Surrogate-model predictions

With surrogate HSE06, we obtain for In on the Zn sublattice directly beside Ba substituting for Zn in wurtzite ZnO a binding energy for Ba_Zn(0) + In_Zn(+1) → Ba_Zn–In_Zn(+1) of -0.01 eV.
Calculations on a complex of a phosphorus atom occupying a silicon site and a zinc atom occupying a silicon site in 4H-SiC with ML-estimated HSE06 yield a binding energy (positive if they attract) (P_Si(+1) + Zn_Si(-2) → P_Si–Zn_Si(-1)) of 0.99 eV.
Calculations on the N interstitial adjacent to the Cr interstitial in monoclinic HfO2 with ML-HSE06 (remark: shallow levels aren't counted) yield a transition level above valence band (0/-1) of 3.53 eV.
Calculations on Mo_In bound to a nearest-neighbour In vacancy [-2] in zinc-blende InP with ML-estimated r2SCAN yield a migration enthalpy of 1.96 eV.
Calculations on substitutional niobium on the titanium sublattice paired with a nickel atom at an interstitial site in anatase TiO2 with ML-estimated HSE06 yield a binding energy evaluated at mid-gap of -0.23 eV.
With surrogate HSE06, we obtain for As on Si's site next to Pt on Si's site in SiGe, ordered as zinc blende (the real alloy is random) a binding energy (attraction positive) for As_Si(+1) + Pt_Si(0) → As_Si–Pt_Si(+1) of 0.11 eV.
With ML-estimated HSE06, we obtain for one Sn atom in place of a host Si atom in the first coordination shell of an interstitial H atom in hafnon (HfSiO4) (remark: shallow levels aren't counted) a transition level above valence band (-1/-2) of 6.88 eV.
Calculations on F substituting O and migrating via a O vacancy in charge state +3 in SiO2 (α-quartz) with surrogate r2SCAN yield a migration barrier of 3.28 eV.
With ML-estimated r2SCAN, we obtain for diffusing He interstitials in Au (fcc) a migration barrier of 0.2 eV.
With surrogate HSE06, we obtain for a single Cu interstitial and the Sn-on-C substitution on neighbouring sites in diamond a fixed-charge binding energy (q = +1) of 0.01 eV.
With surrogate r2SCAN, we obtain for diffusing Ta interstitials [+3] in Si in Fd-3m (diamond-cubic) an activation energy for migration of 1.78 eV.
Calculations on C on the P site paired with a P vacancy, q = 0 in GaP in F-43m (zinc-blende) with estimated r2SCAN yield a migration enthalpy of 2.62 eV.